Estimates, from a fitted model

compound | ML-estimated C11 [GPa]
Al₂CCo₂Y is 250
Ni₃O₁₂Sc₂Si₃ is 300
F₆Te (#229) is 16
BaH₃Rb is 41
Nb₀.₇Sn₀.₃ is 250
LuF is 170
Ba₂Gd₂N₄O₁₃Se₂ is 76
CaF₃Na is 120
Fe₀.₆₇Ge₀.₃₃ is 210
BiBr₆Cs₂Na is 30
TiB₁.₅₇Te₀.₄ (#191) is 390
Rb2LiBiBr6 is 30
PrPt₅.₈₁O₀.₀₆ is 270